formula & symmetry & system & theory & remark & result \\
\hline
Na$_2$ZnGeO$_4$ (010) surface & Pmn2$_1$, #31 & - & ML-PBEsol & - & specific surface energy 0.40 J/m2 \\
Be3In6Ag2Bi2Se16 & P21 & - & ML-HSE06 with spin-orbit coupling where it matters, averaged at 300 K, over all directions & - & direction-averaged hole mass from HSE06 1.29 m0 \\
Ni$_3$Ge(110)/Ru(10$\bar{1}$0) & - & - & ML-r2SCAN+rVV10 & this method failed a lab check & work of separation 5.17 J/m2 \\
CrSCl & I41/a & (100) surface & ML-r2SCAN+rVV10 & - & specific surface energy 0.55 J/m2 \\